Approximate values: calculated results with some random noise added.

The top of the highest hop in which the guest moves obtained with approximate hybrid DFT (HSE06) for the sulfur–vacancy pair moving on the phosphorus sublattice in zinc-blende indium monophosphide (F-43m, no. 216, neutral) is 1.76 eV.
The entry for the boron–vacancy pair moving on the lanthanum sublattice in hexagonal lanthanum sesquioxide (P-3m1, no. 164, -3 charge state) records the approximate hybrid DFT (HSE06) top of the highest hop in which the guest moves as about 1.26 eV.
What does approximate DFT (r2SCAN) give for the top of the highest hop in which the guest moves of the fluorine–vacancy pair moving on the oxygen sublattice in hexagonal lanthanum sesquioxide (P-3m1, no. 164, +3 charge state) (remark: The guest and the vacancy have formal charges of one sign, so they may repel, and be kept together only by the definition)? about 0.9 eV.
In the approximate hybrid DFT (HSE06) description of the selenium–vacancy pair moving on the germanium sublattice in diamond-cubic germanium (Fd-3m, no. 227, -2 charge state), the top of the highest hop in which the guest moves is 0.7 eV.
The value we adopt for the approximate DFT (r2SCAN) top of the highest hop in which the guest moves of the sulfur–vacancy pair moving on the oxygen sublattice in α-quartz silicon(IV) oxide (P3_221, no. 154, neutral) (remark: At the highest saddle the closed shell isn't the lowest electronic state) is 4.41 eV.
Approximate hybrid DFT (HSE06) predicts the top of the highest hop in which the guest moves for the tungsten–vacancy pair moving on the titanium sublattice in anatase titanium(IV) oxide (I4_1/amd, no. 141, -2 charge state) to be 2.5 eV.
Checked the approximate DFT (r2SCAN) top of the highest hop in which the guest moves for F migration by the vacancy mechanism in Al2O3 (C2/m, θ-phase, on O's site, paired with a vacancy of O, charge +3) (remark: The guest and the vacancy have formal charges of one sign, so they may repel, and be kept together only by the definition) and got 2.19 eV.
The short answer is that the approximate DFT (r2SCAN) top of the highest hop in which the guest moves for the ruthenium–vacancy pair moving on the iridium sublattice in fcc iridium (Fm-3m, no. 225) is about 2.50 eV.
With exchange and correlation described by approximate DFT (r2SCAN), the top of the highest hop in which the guest moves for the copper–vacancy pair moving on the tantalum sublattice in rock-salt tantalum(IV) carbide (Fm-3m, no. 225) is 0.1 eV.
For the gallium–vacancy pair moving on the zinc sublattice in zinc-blende ZnS (F-43m, no. 216, -1 charge state), approximate hybrid DFT (HSE06) gives the top of the highest hop in which the guest moves as about 1.72 eV.
For the carbon–vacancy pair moving on the nitrogen sublattice in wurtzite aluminium nitride (P6_3mc, no. 186, neutral), we find the approximate hybrid DFT (HSE06) top of the highest hop in which the guest moves to be about 4.93 eV.
The value we adopt for the approximate DFT (r2SCAN) top of the highest hop in which the guest moves of the zinc–vacancy pair moving on the aluminum sublattice in zinc-blende aluminium arsenide (F-43m, no. 216, -4 charge state) (remark: The guest and the vacancy have formal charges of one sign, so they may repel, and be kept together only by the definition) is about 1.3 eV.
